A fitted model's guesses for possibly hypothetical materials (not first-principles results).

| compound | symmetry | system | functional | remark | result |
|---|---|---|---|---|---|
| Ni₂AlPo₃ | Cc | - | ML-r²SCAN | - | shear modulus 16.2 GPa |
| hafnium silicon oxynitride glass (Si/(Hf+Si) = 0.06, N/(N+O) = 0.59) | - | - | ML-r²SCAN with HSE06's shift | a learned potential made the glass; this method failed a lab check | predicted Tauc gap 3.13 eV |
| AlSb₀.₈₇₅As₀.₁₂₅/AlSb heterostructure, coherently strained to (001)-oriented Al₀.₇₅Ga₀.₂₅Sb | - | - | ML-HSE06 with spin–orbit coupling | this method failed a lab check | hole barrier from the first layer into the second -0.03 eV |
| β-Al₀.₅Sc₀.₂₅Bi₁.₂₅O₃/β-Al₀.₂₅In₀.₂₅Ga₁.₅O₃ heterostructure, coherently strained to (001)-oriented β-Al₁.₂₅Ga₀.₇₅O₃ | - | - | an ML model of a dielectric-dependent hybrid with spin–orbit coupling | this method failed a lab check | electron barrier from the first layer into the second 0.69 eV |
| MnVNi₅Te₂Se₄ | I-4 | - | ML-HSE | - | predicted band gap 0.00 eV |
| Li4RhOsO6 | C2 | - | ML-r²SCAN | - | predicted band gap 1.07 eV |
| Tl₂MnV₂O₄F₆·2H₂O | P2₁/c | - | ML-r²SCAN+U | - | bulk modulus 30.0 GPa |
| Mg5Sc6Ga4Te5O30 | P21/c | - | ML-HSE | - | predicted band gap 4.41 eV |
| ZrCo₄C₄ (20-1) surface | C2/m | - | ML-RPBE | - | adsorption energy of C by RPBE 2.48 eV |
| film of Rh₂Si on Ga₂AsSb(110) | - | - | ML-r²SCAN | - | interface energy 0.68 J/m² |
| In₂Te₅ bilayer (space group No. 15) | - | - | ML-r²SCAN+rVV10 | this method failed a lab check | work of separation 0.283 J/m² |
| Ge₀.₄₂Ti₀.₃₈La₀.₂O₁.₉ glass | - | - | an ML model of a learned potential | - | density 4.52 g/cm³ |
| Ca₇Hf(BO₃)₆ | R-3 | - | ML-r²SCAN | - | hole mass 7.9 m_e |
| CuCo₂(AsO₄)₂ | P-1 | - | ML-r²SCAN+U | without LO-TO splitting | highest zone-center phonon 867 cm-1 |
| Ba₂Ni₂Al | R-3m | - | ML-r²SCAN+rVV10 | - | shear modulus 9.9 GPa |
| film of HfRh on diamond(001) | - | - | ML-r²SCAN | - | interface energy 3.11 J/m² |
| Ga₀.₈₈Ta₀.₁₂O₁.₆₂ glass | - | - | ML-r²SCAN | a learned potential made the glass | formation energy -2.36 eV/atom |
| LiCr37Te36 | P3 | - | ML-r²SCAN | - | bulk modulus 25.4 GPa |
| Mg3La on β-Ga2O3(100) | - | - | ML-r²SCAN with HSE06 band edges | this method failed a lab check | electron barrier -0.02 eV |
| Fe(100) (Im-3m)/Zn₂SiO₄(11-20) (R-3) contact | - | - | ML-r²SCAN+rVV10 with HSE06 band edges | this method failed a lab check | electron barrier 1.50 eV |
| Cu(100)/monolayer WSi₂N₄ junction | - | - | ML-r²SCAN+rVV10 with HSE06 band edges | this method failed a lab check | electron barrier 0.69 eV |
| C₁₅H₁₂AgF₃N₄O₃S | P-1 | - | ML-r²SCAN+rVV10 | - | predicted band gap 2.76 eV |
| Nd₂CuTiO₆ | P-1 | - | ML-r²SCAN | - | static dielectric constant 26.8 |
| InAl₂P₃ | Cc | single Al ↔ In site swap, charge: 0 | ML-r²SCAN | - | energy to exchange two nearby atoms 0.03 eV |